Approximate values from a learned model for materials that may not exist.

According to ML-r2SCAN, Y₄Hf₈Zn₆C₃O₃ [Pmmn, orthorhombic] has an estimated E_gap of 0.00 eV.